Estimates from a network trained on simulations.

With ML-r²SCAN, we obtain for VSb (vanadium monoantimonide) (Pnma) an average linear thermal expansion coefficient at 300 K of 11.9 ×10⁻⁶ K⁻¹. With ML-r²SCAN, we obtain for NaZn$_{4}$AsP$_{2}$ (R$\bar{3}$m) a r2SCAN-calculated ε$_{inf}$ of 10.9. Calculations on Cs$_{2}$TmCoS$_{6}$ (P$\bar{1}$) with ML-r²SCAN yield a r2SCAN-calculated ε$_{inf}$ of 6.84. Calculations on Mg$_{19}$SbC$_{2}$OP$_{7}$S$_{2}$ (P6$_{3}$/mmc) with ML-r²SCAN yield a bulk modulus B of 72 GPa.